Machine-learning estimates, not calculations

formula; system; functional; result
SiC; vacancy-assisted S on Si sites (with V_Si) with charge +2, 4H; surrogate HSE06; activation energy for migration 6.72 eV
monoclinic HfO2; substitutional silicon on the hafnium sublattice beside scandium substituting for hafnium; ML-estimated HSE06; pair binding energy (Sc_Hf(-1) + Si_Hf(+1) → Sc_Hf–Si_Hf(0)) 0.54 eV